According to ML-r²SCAN, LiCu2FeP2O8(OH)2 (C2/c) has a hole effective mass mh* of 8.2 m₀. According to ML-r2SCAN+rVV10, Bi2ZnRuO6 (P4mm) has a hole effective mass mh* of 1.79 m₀. At the ML-r2SCAN+rVV10 level, C5H6O3Cl (P-1) shows a hole effective mass mh* of 6.0 m₀. According to ML-r2SCAN+rVV10, Mg3SiPH14C14N15 (P-1) has a hole effective mass mh* of 10.3 m₀. At the ML-r2SCAN+rVV10 level, Cr14H20O2 (P-1) shows a hole effective mass mh* of 7.6 m₀. At the ML-r2SCAN+U+rVV10 level, ScMnInF8 (C2/m) shows a hole effective mass mh* of 10.4 m₀. At the ML-r2SCAN+rVV10, without spin-orbit coupling, averaged at 300 K, over all directions level, BiNi2O2(AsO4) (Cmc21) shows an average hole effective mass of 5.6 m₀. At the ML-r²SCAN level, Na3HfF7 (P212121) shows a hole effective mass mh* of 25.9 m₀.